# Machine-learning estimates for materials that may not exist (not first-principles results)

ML-r2SCAN+rVV10 run on Na5WSbSe8 (Fdd2), at 300 K finished: monoisotopic lattice thermal conductivity = 0.33 W m-1 K-1